According to ML-HSEsol, MgCd3Si4As8 [P1] (remark: without LO-TO splitting) has an ω_max(Γ) of 418 1/cm.

At the ML-r2SCAN+rVV10 level, tetragonal Sr5OS4 [I4] (remark: without LO-TO splitting) shows an ω_max(Γ) of 303 1/cm.

According to ML-r2SCANh, monoclinic NaTiOF3 [Pc] (remark: without LO-TO splitting) has an ω_max(Γ) of 870 1/cm.

At the ML-r2SCAN meta-GGA level, hexagonal Ir2Al5 [P63/mmc] (remark: without LO-TO splitting) shows an ω_max(Γ) of 457 1/cm.

According to ML-HSE06 hybrid DFT, BaGd2O4 [Pnma] (remark: without LO-TO splitting) has an ω_max(Γ) of 571 1/cm.

According to ML-r2SCAN meta-GGA, cubic antiperovskite Mg3SbN (remark: without LO-TO splitting) has an ω_max(Γ) of 440 1/cm.

According to ML-PBE0, triclinic Ca2ZrTiGe2O10 [P-1] (remark: without LO-TO splitting) has an ω_max(Γ) of 864 1/cm.

According to ML-r2SCAN meta-GGA, rhombohedral BaRh2Zn [R-3m] (remark: without LO-TO splitting) has an ω_max(Γ) of 243 1/cm.

According to ML-r2SCAN meta-GGA, tetragonal BaZnPF [P4/nmm] (remark: without LO-TO splitting) has an ω_max(Γ) of 313 1/cm.

According to ML-r2SCAN meta-GGA, monoclinic potassium tetraselenotungstate (K2WSe4) [C2/m] (remark: without LO-TO splitting) has an ω_max(Γ) of 333 1/cm.

According to ML-r2SCAN meta-GGA, trigonal Ba2CaMgAs2O9 [P-3] (remark: without LO-TO splitting) has an ω_max(Γ) of 858 1/cm.

According to ML-r2SCAN+U, orthorhombic Cs2PuI6 [Pmm2] (remark: without LO-TO splitting) has an ω_max(Γ) of 164 1/cm.